A fitted model's guesses for known or invented materials:

- AgInGeTe4 [I-4]: ML-r2SCAN+rVV10 and r2SCAN largest thickness coupling k2 0.42 %
- In5As3Se3 [Pmm2]: ML-r2SCAN largest thickness coupling k2 0.74 %
- CuCoI2O7 [P1]: ML-r2SCAN+U and HSE06 largest thickness coupling k2 27.68 %
- Gd3LaO6 [Cmc21]: ML-r2SCAN and HSE06 largest thickness coupling k2 0.50 %
- Ag3Bi2GaSe6 [C2]: ML-r2SCAN+rVV10 and r2SCAN largest thickness coupling k2 8.18 %
- Cu2Al2O5 [Pna21]: ML-r2SCAN and HSE06 largest thickness coupling k2 0.13 %
- AgGaTeS [Cc]: ML-r2SCAN largest thickness coupling k2 0.59 %
- CdGa2Te2Se2 [P1]: ML-r2SCAN+rVV10 and r2SCAN largest thickness coupling k2 0.43 %
- BaSmZnNbO6 [P1]: ML-r2SCAN largest thickness coupling k2 6.01 %
- TeS [P212121]: ML-r2SCAN+rVV10 and r2SCAN largest thickness coupling k2 0.09 %
- FeAlN2 [Pmc21]: ML-r2SCAN largest thickness coupling k2 2.83 %
- KMgAs3O9 [P-6c2]: ML-r2SCAN largest thickness coupling k2 0.03 %
- Ag2CdSiSe2S2 [C2]: ML-r2SCAN largest thickness coupling k2 1.51 %
- RaCo(CO3)F2 [C2221]: ML-r2SCAN+U and HSE06 largest thickness coupling k2 0.00 %
- AcAlN2 [I-42d]: ML-r2SCAN largest thickness coupling k2 3.62 %
- ZnAl2Te2Se2 [P1]: ML-r2SCAN+rVV10 and r2SCAN largest thickness coupling k2 0.23 %
- InDyO3 [R3m]: ML-r2SCAN+rVV10 and r2SCAN largest thickness coupling k2 0.30 %
- Gd3GaS6 [Cmc21]: ML-r2SCAN+rVV10 and r2SCAN largest thickness coupling k2 0.10 %
- CaZnO2 [Pna21]: ML-r2SCAN largest thickness coupling k2 26.35 %
- MnZr(SeO4)3 [R3c]: ML-r2SCAN+U and HSE06 largest thickness coupling k2 0.57 %
- LaAlN2 [Pmc21]: ML-r2SCAN largest thickness coupling k2 8.32 %
- BaCa3Mn2O8 [P4mm]: ML-r2SCAN+U and HSE06 largest thickness coupling k2 0.48 %
- K4Rb3LiCr4O16 [P31c]: ML-r2SCAN largest thickness coupling k2 1.65 %